Learned estimates of DFT results:

- CaAg2F8 (I422): ML-DFT-r2SCAN (remark: without LO-TO splitting) top optical phonon 593 cm⁻¹
- Fe3B7Rh3O18 (Pmmn): ML-r2SCAN0 (remark: without LO-TO splitting) top optical phonon 1385 cm⁻¹
- Rb3AgF6 (P21/c, no. 14): ML-DFT-r2SCAN (remark: without LO-TO splitting) top optical phonon 471 cm⁻¹
- Si3Te12As4Pb3 (Pna21): ML-r2SCAN+rVV10 (remark: without LO-TO splitting) top optical phonon 408 cm⁻¹